Surrogate-model predictions

{"compound": "Sr3SnO(100)/Ag2SeO4(111) interface", "method": "ML-estimated r2SCAN+rVV10", "remark": "this method failed a lab check: work of separation", "work of separation [J/m²]": 2.86}
{"compound": "Pt3Sn(111)–YPO4(100) interface", "method": "ML-estimated r2SCAN+rVV10", "remark": "this method failed a lab check: a work of adhesion's change between two substrates", "work of separation [J/m²]": 0.73}
{"compound": "CuInS2(101)/ZnSb(010) interface", "method": "ML-estimated r2SCAN+rVV10", "work of separation [J/m²]": 0.72}
{"compound": "tetragonal MoO2(100)/tetragonal ZrO2(001) interface", "method": "ML-estimated r2SCAN+rVV10", "remark": "this method failed a lab check: work of separation", "work of separation [J/m²]": 0.59}
{"compound": "Pm-3m YPt3(100) on C2/m As2Te3(100)", "method": "ML-estimated r2SCAN+rVV10", "remark": "this method failed a lab check: work of separation", "work of separation [J/m²]": 2.25}
{"compound": "ZrSe3(001)/Sr3P2O8(0001) interface", "method": "ML-estimated r2SCAN+rVV10", "work of separation [J/m²]": 0.3}
{"compound": "I41/amd Sn(110) on R-3m RbErS2(10-14)", "method": "ML-estimated r2SCAN+rVV10", "remark": "this method failed a lab check: work of separation", "work of separation [J/m²]": 0.5}
{"compound": "Pm-3m Ti3AlC(110) on P63/mmc AgAlO2(10-10)", "method": "ML-estimated r2SCAN+rVV10", "remark": "this method failed a lab check: work of separation", "work of separation [J/m²]": 3.49}